Machine-learning estimates for materials that may not exist:

ML-DFT (r2SCAN) run on W3Lu on an a-Al2O3 substrate (remark: a learned potential made the glass; this method failed a lab check) finished: effective work function (EWF) = 3.56 eV
ML-r2SCAN with HSE06 band edges run on Rh3Te2 on Si(110) (remark: this method failed a lab check) finished: Schottky barrier Φn = 0.62 eV
ML-DFT (r2SCAN) run on crystalline W3Nb on an a-HfSiO4 substrate, with 7 interfacial O atoms per nm² (remark: a learned potential made the glass) finished: rigid work of separation = 1.54 J/m²
ML-DFT (r2SCAN) run on cubic V4MnSe8 [F-43m] finished: estimated band gap = 0.00 eV
ML-DFT (r2SCAN) run on cubic Ag13V14Ce [Pm-3m], neutral vanadium monovacancy, V-rich finished: ΔEf = 1.16 eV
ML-r2SCAN+rVV10 run on CoAl (110)/TaN (001) (rock salt type) (remark: this method failed a lab check) finished: separation work = 3.05 J/m²
ML-hybrid DFT (HSE06) run on triclinic Ti7H11ClCuBr2O [P-1] finished: estimated band gap = 0.23 eV
ML-DFT (r2SCAN) run on amorphous Lu52Fe29Cu13W6 (remark: a learned potential made the glass; the modulus is about 15% above a fully relaxed glass's) finished: E-modulus = 63 GPa